Estimated by a model fitted to DFT

[ML-estimated r2SCAN meta-GGA] monoclinic zirconia, vacancy-assisted diffusion of substitutional Mo on Zr sites, doubly negative: migration barrier = 3.17 eV
[ML-predicted r2SCAN meta-GGA] tetragonal tin monoxide, Zr_i diffusion, doubly positive: migration barrier = 1.13 eV
[estimated r2SCAN meta-GGA] germanium (Ge), Ga_i diffusion, net charge 0: migration barrier = 0.86 eV
[estimated HSE06 hybrid DFT] monoclinic gallium oxide, Cu at an interstitial site next to a substitutional Ti impurity at the Ga site: association energy for neutral defects (isolated defects minus complex) = 0.16 eV
[ML-HSE06 hybrid DFT] h-boron nitride [P63/mmc], substitutional S impurity at the N site next to a substitutional I impurity at the N site (remark: shallow levels aren't counted): (+/0) donor level above the valence band = 4.67 eV
[ML-estimated r2SCAN meta-GGA] anatase titanium dioxide, vacancy-assisted diffusion of substitutional F on O sites, singly positive: migration barrier = 2.22 eV
[surrogate HSE06 hybrid DFT] hafnon (hafnium silicate), substitutional Zn impurity at the Si site next to a substitutional P impurity at the Hf site: association energy for (P_Hf-Zn_Si) (q = 0) from P_Hf (q = +1) + Zn_Si (q = -1) (isolated defects minus complex) = 1.28 eV
[surrogate HSE06 hybrid DFT] silicon (Si), As on a lattice site next to Ag on a lattice site: association energy for (Ag_Si-As_Si) (q = +1) from Ag_Si (q = 0) + As_Si (q = +1) (isolated defects minus complex) = 0.59 eV
[ML-r2SCAN meta-GGA] ordered ferroelectric Hf0.5Zr0.5O2, Ar_i diffusion, net charge 0: migration barrier = 1.49 eV
[estimated HSE06 hybrid DFT] diamond-cubic carbon, vacancy-assisted diffusion of substitutional Fe on C sites, singly positive: migration barrier = 7.94 eV
[estimated HSE06 hybrid DFT] gallium phosphide (GaP), substitutional Cd impurity at the Ga site next to a substitutional C impurity at the Ga site (remark: shallow levels aren't counted): (-/2-) double acceptor level above the valence band = 2 eV
[ML-predicted HSE06 hybrid DFT] aluminum nitride (AlN), Co at an interstitial site next to a substitutional P impurity at the Al site (remark: shallow levels aren't counted): (+/0) donor level above the valence band = 4.12 eV
[ML-predicted HSE06 hybrid DFT] α-quartz SiO2 [P3221], Br on O's site next to interstitial O: association energy for EF = Ev + Eg/2 (isolated defects minus complex) = 2.99 eV
[estimated HSE06 hybrid DFT] calcium fluoride (CaF2) [Fm-3m], F vacancy next to a substitutional N impurity at the F site: association energy for neutral defects (isolated defects minus complex) = 5 eV
[ML-estimated HSE06 hybrid DFT] sinoite (disilicon dinitride oxide), substitutional Te impurity at the O site next to a substitutional Nb impurity at the Si site: association energy for (Nb_Si-Te_O) (q = +2) from Nb_Si (q = +1) + Te_O (q = +1) (isolated defects minus complex) = 0.25 eV
[ML-estimated HSE06 hybrid DFT] bixbyite indium oxide [Ia-3], O vacancy next to a substitutional Li impurity at the In site: association energy for EF = Ev + Eg/2 (isolated defects minus complex) = 2.26 eV